Machine-learning estimates, not calculations

formula & method & remark & interfacial work of separation [J/m^2] \\
\hline
hexagonal Tc (0001) with a hexagonal AuSn (0001) overlayer & surrogate r²SCAN+rVV10 & - & 2.98 \\
orthorhombic TiSi (210) with a cubic FeNi$_{3}$ (100) overlayer & surrogate r²SCAN+rVV10 & - & 4.82 \\
cubic Li$_{3}$Sb (100) with a hexagonal La (0001) overlayer & surrogate r²SCAN+rVV10 & this method failed a lab check: work of separation & 1.17 \\
cubic SrPd$_{2}$ (100) with an orthorhombic ZrPtGe (100) overlayer & surrogate r²SCAN+rVV10 & - & 3.03 \\
hexagonal Tm (10$\bar{1}$0) with a cubic AuZn (110) overlayer & surrogate r²SCAN+rVV10 & - & 3.14 \\
Cmcm Pd3Te2(021) on Pbam Ru5Si3(100) & surrogate r²SCAN+rVV10 & - & 2.94 \\
trigonal TiS$_{2}$ (0001) with a cubic GaSb (110) overlayer & surrogate r²SCAN+rVV10 & - & 0.28 \\
cubic ScSb (100) with an orthorhombic LaRh (010) overlayer & surrogate r²SCAN+rVV10 & - & 1.44 \\
cubic GaP (110) with an AlB2-type YSi$_{2}$ (11$\bar{2}$0) overlayer & surrogate r²SCAN+rVV10 & this method failed a lab check: work of separation & 0.94 \\
orthorhombic Cu$_{3}$Sn (100) with a hcp Lu (10$\bar{1}$1) overlayer & surrogate r²SCAN+rVV10 & - & 2.9 \\
cubic CdSe (110) with a tetragonal PbTiO$_{3}$ (210) overlayer & surrogate r²SCAN+rVV10 & - & 0.69 \\
Ir(111) on PbWO4(101) (scheelite structure) & surrogate r²SCAN+rVV10 & this method failed a lab check: a work of adhesion's change between two substrates & 0.79 \\
Cmcm ScGe2(021) on P4mm PbTiO3(100) & surrogate r²SCAN+rVV10 & this method failed a lab check: work of separation & 1.37 \\
Fm-3m KI(100) on P-3m1 La2O2Se(0001) & surrogate r²SCAN+rVV10 & - & 0.28 \\
Co (0001)/SrO (001) interface & surrogate r²SCAN+rVV10 & this method failed a lab check: a work of adhesion's change between two substrates & 1.03 \\
hexagonal SrCuAs (10$\bar{1}$0) with a ZrSi2-type HfGe$_{2}$ (001) overlayer & surrogate r²SCAN+rVV10 & this method failed a lab check: work of separation & 1.34 \\
trigonal Ni$_{2}$In$_{3}$ (0001) with a tetragonal Sn (101) overlayer & surrogate r²SCAN+rVV10 & - & 1.54 \\
trigonal MgBe$_{2}$N$_{2}$ (0001) with a rhombohedral InF$_{3}$ (11$\bar{2}$0) overlayer & surrogate r²SCAN+rVV10 & - & 0.87 \\
δ-Ni$_{2}$Si (100) with a tetragonal YB$_{4}$ (001) overlayer & surrogate r²SCAN+rVV10 & - & 3.59 \\
F-43m InAs(100) on I4/mcm Ba3TiS5(001) & surrogate r²SCAN+rVV10 & - & 0.88 \\
hexagonal LaCu$_{2}$ (10$\bar{1}$1) with a C15 ZrW$_{2}$ (100) overlayer & surrogate r²SCAN+rVV10 & - & 3.44 \\
cubic Ir (111) with a monoclinic CoGe (100) overlayer & surrogate r²SCAN+rVV10 & - & 3.88 \\
Pnma Ni2Si(101) on Cmcm YGe(111) & surrogate r²SCAN+rVV10 & - & 2.69 \\
orthorhombic Cs$_{2}$P$_{3}$ (111) with a D03 Fe$_{3}$Si (111) overlayer & surrogate r²SCAN+rVV10 & this method failed a lab check: work of separation & 1.08 \\